Rough figures, taken from calculations and perturbed at random

o-HfO2 in Pca21, substitutional silicon impurity at the hafnium site complexed with a substitutional tantalum impurity at the hafnium site / approximate hybrid DFT (HSE06) / binding energy (positive if they attract) (between neutral defects): 0.37 eV